Estimated by a model fitted to DFT

We ran surrogate r2SCAN+rVV10 on a CaF$_2$(110)/RbIO$_3$(11$\bar{2}$0) stack and found that its work per unit area to separate the interface into two free surfaces is 0.5 J/m².